Estimates for ideal, clean interfaces

Compound, Theory, Remark, Interfacial work of separation [J m⁻²]
La (111) [Fm-3m]/NbIr (110) [P4/mmm] interface, surrogate r2SCAN+rVV10, -, 3.19
Mo (110) [Im-3m]/Ca2V2O7 (001) [P-1] interface, surrogate r2SCAN+rVV10, this method failed a lab check: work of separation, 1.85